monolayer WSe2 on Re(0001) by ML-r²SCAN+rVV10 => energy per unit area to separate the interface into unrelaxed slabs 1.2 J/m2
Rb2LiTaO4 in C222_1, #20 by ML-r²SCANh (remark: without LO-TO splitting) => highest Γ-point phonon frequency 895 cm⁻¹
Zn6Ga5SbSe16 in P-4, #81 by ML-HSE06 => predicted band-gap energy 1.0 eV
ZnInGaO4 in R3m, #160, substitutional Li on the Zn site by ML-r²SCAN with HSE06 band edges (remark: further charges may be stable) => acceptor ionization energy (0/-) 0.8 eV
aluminum nitride (0001)–Pt3Si interface by ML-r²SCAN => interfacial energy 1.4 J/m2
Ge0.6Hf0.4O2 gate dielectric on 1L-MoTe2 by ML-r²SCAN with hybrid band edges (remark: a learned potential made the glass; this method failed a lab check) => conduction-band offset ΔEc (barrier for electrons) 0.7 eV
CaC2O4 in Pmna, #53, H interstitial by ML-HSE06 (remark: further charges may be stable) => acceptor ionization energy (0/-) 4.1 eV
osmium (0001)–1L-GaS interface by ML-r²SCAN+rVV10 with HSE06 band edges (remark: this method failed a lab check) => barrier height ΦBn 0.8 eV
Si2Tb2O7 gate dielectric on SiGe3 by ML-r²SCAN with hybrid band edges (remark: a learned potential made the glass; this method failed a lab check; 4f levels left out) => conduction-band offset ΔEc (barrier for electrons) 3.0 eV
Sn5O8(010) slab in Cm, #8 by an ML model of the study of adsorption in HSE06 (starting from r²SCAN's structures) => adsorption energy E_ads of H2O calculated with the HSE06 hybrid functional -1.0 eV
6H-SiC (000-1)–pentatungsten trisilicide interface by ML-r²SCAN => interfacial energy 2.2 J/m2
zinc blende BeTe, substitutional Cr on the Be site by ML-HSE06 (remark: further charges may be stable) => (+/0) CTL above the VBM 0.2 eV
interface of Hg0.5Zn0.5Se with In0.375Al0.625As, strained to Ge (110) by ML-HSE06 + SOC (remark: this method failed a lab check) => valence-band edge of the first layer above that of the second layer -0.2 eV
C8H12ClCu in P-1, #2, Cl self-interstitial by ML-r²SCAN+rVV10 with HSE06 band edges (remark: further charges may be stable) => (+/0) CTL above the VBM 1.0 eV
Co3Mo electrode on silica by ML-r²SCAN (remark: a learned potential made the glass; this method failed a lab check) => effective work function (EWF) 4.2 eV
ordered Sc0.25Al0.75N in I-42m, #121, antisite N on the Sc sublattice by ML-r²SCAN with HSE06 band edges (remark: further charges may be stable) => acceptor ionization energy (0/-) 2.8 eV
AlZrTe3 in R3m, #160 by ML-r²SCAN => intrinsic resistivity at 300 K 90 μΩ cm
amorphous SiO2-doped WO3 (16 mol% SiO2) by ML-r²SCAN (remark: a learned potential made the glass) => DC dielectric constant 10
SiO2/HfO2 (amorphous, oxide dipole layer with Sr/Tc = 75/25) by ML-r²SCAN (remark: a learned potential made the glass; this method failed a lab check; the HfO2 is largely crystalline) => ΔVth -0.87 V
CuSn3Te4 in P2/c, #13 by ML-r²SCAN+rVV10 => bulk modulus 50 GPa
MgIrCuAl in F-43m, #216 by ML-r²SCAN => plasma frequency 7.1 eV
RaRhAl4 in Cmcm, #63 by ML-r²SCAN => bulk modulus 56 GPa
CsK6TeSe3 in P4/nmm, F on Se's site, in the growth that favours it most by ML-r²SCAN+rVV10 with HSE06 band edges (remark: further charges may be stable) => defect formation enthalpy with the Fermi energy at midgap 0.7 eV
Sc0.8Al0.2O1.5 gate dielectric on 1L-MoS2 by ML-r²SCAN with hybrid band edges (remark: a learned potential made the glass; this method failed a lab check) => conduction-band offset ΔEc (barrier for electrons) 2.8 eV
P63/mmc Ti2AlN(0001) on P-421m AgYTe2(001) by ML-r²SCAN+rVV10 (remark: this method failed a lab check) => work of separation 2.2 J/m2
amorphous Hf0.85Al0.15ON0.61 by ML-r²SCAN+rVV10 (remark: a learned potential made the glass) => Young's modulus E 166 GPa
Nb3Pt on Si(001), with segregated Ba by ML-r²SCAN => interfacial energy 0.4 J/m2
amorphous Hf48La19Zn19Ti14 oxynitride with 44% N by ML-r²SCAN with HSE06's shift (remark: a learned potential made the glass; this method failed a lab check) => predicted band gap energy by the Tauc method 3.2 eV
Sm3CuGeS7 in P6_3, #173, antisite Cu on the Sm sublattice, in the growth that favours it most by ML-r²SCAN with HSE06 band edges (remark: further charges may be stable) => defect formation enthalpy with the Fermi energy at midgap 1.3 eV
SrSc2O4 in Pnma, #62, substitutional C on the O site by ML-r²SCAN with HSE06 band edges (remark: further charges may be stable) => acceptor ionization energy (0/-) 2.9 eV
K2Ca2O3 in P2_1/c, #14, at 300 K by ML-r²SCAN => isotope-pure lattice thermal conductivity (LTC) 1.6 W/(m K)
indium nitride (10-10) on a lutetium orthovanadate (110) substrate, lattice match 2 by ML-r²SCAN+rVV10 with HSE06 band edges => valence-band edge of the film above that of the substrate 2.6 eV